Within ML-r²SCAN with HSE06 band edges, copper substituting for sodium in BiCa₂Na₃O₆ [Fddd, No. 70] (remark: further charges may be stable) is found to have a trap level Et − Ev (+/0) of 2.03 eV. Within ML-r²SCAN+rVV10, C₈H₁₇N₃O₄S₂ [P2₁, No. 4] is found to have an effective mass of electrons of 6.9 mₑ. Within ML-r2SCAN, the (113) surface plane of HfGaPt₅ [P4/mmm, No. 123] is found to have a work function φ of 4.98 eV. Within ML-r2SCAN, Ti-doped Ru at 650 K is found to have a ΔG_seg at grain boundaries of -0.28 eV. MgAl3CrSn3S14 [Pmmn] was studied in ML-r²SCAN+U, where its hole effective mass equals 2.91 mₑ. a film of TaO₂(100) on ZrSiO₄(100) was studied in ML-r²SCAN+rVV10 (remark: this method failed a lab check), where its work of separation equals 1.48 J/m². Within ML-HSE06 + SOC, the Si₀.₉₆₈₇₅Ge₀.₀₃₁₂₅/Si₀.₃₇₅Ge₀.₆₂₅ heterojunction, coherently strained to (001)-oriented Ge (remark: this method failed a lab check) is found to have a CBO (Si₀.₃₇₅Ge₀.₆₂₅ relative to Si₀.₉₆₈₇₅Ge₀.₀₃₁₂₅) of 0.53 eV. CuPd(110) in contact with B-terminated ScB₂(0001) was studied in ML-r²SCAN+rVV10 (remark: this method failed a lab check), where its work of separation equals 4.43 J/m². Within ML-HSE06, the (110) surface plane of HfGaCuS₄ [P4₁22, No. 91] (from the bulk band edges) is found to have an ionization energy of 6.12 eV. Within ML-r2SCAN, a stack with a mixed oxide of barium (75%) and lithium (25%) between amorphous SiO₂ and amorphous HfO₂ (remark: a learned potential made the glass; this method failed a lab check; the HfO2 is largely crystalline) is found to have a Vt shift of -1.304 V. Within ML-r²SCAN+rVV10 with HSE06 band edges, the chromium vacancy in Cr₃GaS₆ [P2₁/m, No. 11] (under the most favorable growth conditions for the defect) (remark: further charges may be stable) is found to have a defect formation energy E^f for a mid-gap Fermi level of 1.89 eV. Within an ML model of a dielectric-dependent hybrid + SOC, the LaScO₃/BaSnO₃ heterojunction, coherently strained to (001)-oriented KTa₀.₅Nb₀.₅O₃ (remark: this method failed a lab check) is found to have a VBO (LaScO₃ relative to BaSnO₃) of 0.66 eV. Within ML-HSE06, ordered Ba₁.₅Sr₁.₅Ir₂O₇ [I4/mmm, No. 139] is found to have an estimated energy band gap of 0.00 eV. Interstitial Sc in La3ScO6 [R-3] was studied in an ML model of the study of a defect (r²SCAN, against HSE06's band edges, with one trapped carrier's self-interaction removed) (remark: further charges may be stable), where its defect formation energy at mid-gap under the most favorable growth conditions equals -1.57 eV. Sr₃Cd₃Si₂Sn [Pm, No. 6] was studied in ML-r2SCAN, where its formation energy per atom equals -0.48 eV per atom. The neutral nitrogen vacancy in ZrCaN₂ [P3m1, No. 156] (μ_N at the N-rich limit) was studied in ML-r2SCAN, where its formation energy E_f equals 3.43 eV.